RuN3F2 (C2/m, #12) was studied in ML-r²SCAN+rVV10, where its m_e* equals 10.9 m₀.
a film of Au2Bi on O-terminated diamond(111) was studied in ML-r²SCAN with HSE06 band edges (remark: this method failed a lab check), where its n-type Schottky barrier height equals 3.77 eV.